Estimates, from a fitted model

Columns: ML-estimated formation enthalpy per atom [eV/atom]; ML-estimated average volume per atom [Å³]
tetragonal N2Tm [I4/mmm] -1.19 11.28
SnMoSe2O9 -1.39 14.30
Sr14Te19 -1.57 35.7
CoZn -0.11 12.38
Pt5Si3 -0.64 15.01
HReO4 -1.43 13.43
AuGe2 0.01 19.24
VZn -0.06 14.01
Hf2Ni3O7 -2.50 10.72
AgAsS -0.11 22.4
Hf6O27Sc4Yb6 -3.84 12.60
FeBrO -1.25 18.41
Cs4Ca3AlBr13 -2.18 36.4
Y0.1Hf0.9O1.909 -3.87 11.62
Fe3LaNbO7 -2.40 12.02
Sb7Ni3 -0.21 21.2
GaV -0.30 14.27
HoSeF -3.13 20.8
BaTl -0.51 37.3